Neural-network predictions for possibly hypothetical materials

Within ML-DFT-r2SCAN, ordered CaHg1.5Cd0.5O3 (space group No. 193) (T/K = 300) is found to have a lattice thermal conductivity at a grain size of 100 nm of 5 W/m-K.